## film of PdCoO2 (01-12) on SrS (100)
ML-r2SCAN+rVV10 with HSE06 band edges results
remark: this method failed a lab check
hole Schottky barrier: 1.6 eV

## film of V5Si3 (100) on LaYO3 (001)
ML-r2SCAN+rVV10 with HSE06 band edges results
remark: this method failed a lab check
hole Schottky barrier: 4.0 eV

## film of K (100) on CdZnTe2 (001) [zincblende (100)]
ML-r2SCAN+rVV10 with HSE06 band edges results
remark: this method failed a lab check
hole Schottky barrier: 1.3 eV

## Fd-3m TiW(110) [bcc (110)] on Fm-3m CeO2(110)
ML-r2SCAN+rVV10 with HSE06 band edges results
remark: this method failed a lab check
hole Schottky barrier: 2.9 eV

## film of FeSn (10-10) on SrCN2 (11-20)
ML-r2SCAN+rVV10 with HSE06 band edges results
remark: this method failed a lab check
hole Schottky barrier: 2.3 eV

## film of Mo (110) on PoO2 (111)
ML-r2SCAN+rVV10 with HSE06 band edges results
remark: this method failed a lab check
hole Schottky barrier: 2.5 eV

## film of NiGe (001) on SrTa2O6 (101)
ML-r2SCAN+rVV10 with HSE06 band edges results
remark: this method failed a lab check
hole Schottky barrier: 3.9 eV

## Fm-3m YH2(110) on R-3 MgPSe3(0001)
ML-r2SCAN+rVV10 with HSE06 band edges results
remark: this method failed a lab check
hole Schottky barrier: 2.1 eV